Estimated by a model fitted to DFT

ML-r²SCAN+rVV10 gives the Ir(001)–Ru-terminated caesium chloride-structured RuSi(111) interface (remark: this method has passed no lab check, and failed one on pairs that react) a work of separation of 4.4 J/m².

ML-r²SCAN+rVV10 gives hexagonal close-packed Lu(0001)/cubic LaB6(111) a work of separation of 2.7 J/m².

ML-r²SCAN+rVV10 gives hexagonal Zr5Al3C(0001)/hexagonal AuSn(0001) a work of separation of 3.1 J/m².

ML-r²SCAN+rVV10 gives hexagonal VB2(10-12)/hexagonal Zr3Al3C5(0001) a work of separation of 3.2 J/m².

ML-r²SCAN+rVV10 predicts that CrB-type NiB(110)/4H SiC(10-10) (remark: this method failed a lab check: work of separation) has a work of separation of 3 J/m².

ML-r²SCAN+rVV10 gives hexagonal NbSe2(0001)/trigonal MgAl2C2(0001) (remark: this method failed a lab check: work of separation) a work of separation of 1.4 J/m².

ML-r²SCAN+rVV10 predicts that tetragonal Mo3B2(201)/3C-Ag(100) has a work of separation of 2.5 J/m².

ML-r²SCAN+rVV10 gives the TiAl(101)–anti-CdI2-structured Ta2C(0001) interface (remark: this method has passed no lab check, and failed one on pairs that react) a work of separation of 4.5 J/m².

ML-r²SCAN+rVV10 predicts that the Sr(001)–wurtzite-structured AlN(11−20) interface (remark: this method failed its lab check) has a work of separation of 1.2 J/m².

ML-r²SCAN+rVV10 predicts that hexagonal Sc2O2S(0001)/rhombohedral ScCl3(0001) has a work of separation of 0.3 J/m².

ML-r²SCAN+rVV10 gives rhombohedral Sr3P2O8(01-15)/rhombohedral SrCN2(11-20) a work of separation of 0.8 J/m².

ML-r²SCAN+rVV10 predicts that monoclinic NbTe2(10-1)/tetragonal Ca2ZnN2(001) (remark: this method failed a lab check: work of separation) has a work of separation of 0.4 J/m².

ML-r²SCAN+rVV10 predicts that tetragonal PbTiO3(100)/defect chalcopyrite ZnIn2Se4(001) has a work of separation of 1.1 J/m².

ML-r²SCAN+rVV10 predicts that Fe2P-type Pd2Si(10-10)/fcc Cu(110) has a work of separation of 3.3 J/m².

ML-r²SCAN+rVV10 predicts that Fm-3m LaH2(111) on Fm-3m Au(100) has a work of separation of 2.4 J/m².

ML-r²SCAN+rVV10 predicts that I4/mmm NbGa3(001) on Cmcm La3TaO7(001) (remark: this method failed a lab check: work of separation) has a work of separation of 1.2 J/m².